Machine-learning estimates, not calculations

- ScRh3(100)/Ni3Se2(10-11): surrogate r²SCAN+rVV10 work of separation 2.62 J m-2
- TiSi2(111) (Fddd)/ZrIr3(110): surrogate r²SCAN+rVV10 work of separation 5.17 J m-2
- Ce(001)/TiAl-terminated antiperovskite-type Ti3AlN(111) interface: surrogate r²SCAN+rVV10 (remark: this method has passed no lab check, and failed one on pairs that react) work of separation 2.82 J m-2
- PaAs2(001)/NbIr(101): surrogate r²SCAN+rVV10 work of separation 2.91 J m-2